| Formula | Symmetry | System | Method | Remark | Result |
|---|---|---|---|---|---|
| Ga$_3$K | I$\bar{4}$m2 | Ba-on-K substitution (BaK) | ML-r2SCAN with HSE06 band edges | further charges may be stable | (+/0) charge transition level above the VBM 0.54 eV |
| monolayer Bi$_2$Se$_3$ in contact with IrO$_2$ (110) | - | - | ML-r2SCAN+rVV10 | - | unrelaxed interfacial cleavage energy 1.09 J/m² |
| monolayer SnS in contact with Re (0001) | - | - | ML-r2SCAN+rVV10 | - | unrelaxed interfacial cleavage energy 2.66 J/m² |
| a-SiO$_2$/a-HfO$_2$ (oxide layer: 50% Nb + 50% Sc) | - | - | ML-DFT (r2SCAN) | a learned potential made the glass; this method failed a lab check; the HfO2 is largely crystalline | ΔV$_{th}$ -0.110 V |